# ML estimates (not simulated directly)

ML-r2SCAN meta-GGA run on Y2Ga3Ni4Pt3 (No. 12) finished: average sound speed v_avg = 2.65 km/s
ML-r2SCAN+U run on RuSi2VO6 (No. 15) finished: average sound speed v_avg = 4.65 km/s
ML-r2SCAN meta-GGA run on Zr2WPtTe2 (No. 2) finished: average sound speed v_avg = 2.39 km/s
ML-r2SCAN meta-GGA run on Ti5WC6 (No. 12) finished: average sound speed v_avg = 6.23 km/s
ML-r2SCAN meta-GGA run on Rb3HoPt4Au4 (No. 44) finished: average sound speed v_avg = 1.64 km/s
ML-r2SCAN meta-GGA run on CaGe(BO3)2 (No. 148) finished: average sound speed v_avg = 4.98 km/s
ML-r2SCAN+U run on LiCeS2 (No. 14) finished: average sound speed v_avg = 3.08 km/s
ML-r2SCAN meta-GGA run on KHf2ZnAs3O13 (No. 167) finished: average sound speed v_avg = 3.20 km/s